Machine-learning estimates, not calculations

* SiGe, ordered as zinc blende (the real alloy is random), Ga_Si-S_Ge pair: ML-predicted HSE06 stabilization energy of the pair in Ga_Si(-1) + S_Ge(+2) → Ga_Si–S_Ge(+1) 1.19 eV
* 4H-SiC (space group P63mc), As substituting for C and Ba substituting for C on neighbouring sites: estimated HSE06 binding energy at E_F = the valence band's top -0.38 eV